# Learned estimates of DFT results

ML-r2SCAN gives a neutral O vacancy in HfSiO4 (I41/amd) (O-rich) an unrelaxed formation energy E_f of 6.6 eV.
ML-r2SCAN gives a neutral molybdenum-site vacancy (VMo) in Ta5Mo4Co (P4/mmm) (Mo-rich chemical potentials) an unrelaxed formation energy E_f of 3.30 eV.
ML-r2SCAN predicts that a neutral silver-site vacancy (VAg) in Ag2MgSmF7 (Imma) (Ag-rich chemical potentials) has an unrelaxed formation energy E_f of 1.35 eV.
ML-r²SCAN+rVV10 gives a neutral oxygen-site vacancy (VO) in Er2O2(TiO3) (Aem2) (O-rich chemical potentials) an unrelaxed formation energy E_f of 6.2 eV.
ML-r2SCAN gives a neutral copper-site vacancy (VCu) in CaCuZn (Pnma) (Cu-rich chemical potentials) an unrelaxed formation energy E_f of 0.80 eV.
ML-r2SCAN predicts that a neutral nitrogen-site vacancy (VN) in Ta2N3 (P6322) (N-rich chemical potentials) has an unrelaxed formation energy E_f of 3.02 eV.
ML-r2SCAN predicts that a neutral titanium-site vacancy (VTi) in Ti5Ga2Au3 (R-3m) (Ti-rich chemical potentials) has an unrelaxed formation energy E_f of 2.04 eV.
ML-r2SCAN gives a neutral lanthanum-site vacancy (VLa) in La3Cr2Ga2Pd2Pt2 (P3m1) (La-rich chemical potentials) an unrelaxed formation energy E_f of 3.65 eV.
ML-r²SCAN+rVV10 gives a neutral Ge vacancy in SnGeS3 (Pnma) (Ge-rich) an unrelaxed formation energy E_f of 3.96 eV.
ML-r²SCAN+U gives a neutral sulfur-site vacancy (VS) in Mn5Mo6SO20 (Pnma) (S-rich chemical potentials) an unrelaxed formation energy E_f of 7.4 eV.
ML-r2SCAN predicts that a neutral lanthanum-site vacancy (VLa) in LaNbO4 (P2/c) (La-rich chemical potentials) has an unrelaxed formation energy E_f of 17.0 eV.
ML-r²SCAN+rVV10 gives a neutral In vacancy in AgInTe2 (I-42d) (In-rich) an unrelaxed formation energy E_f of 3.53 eV.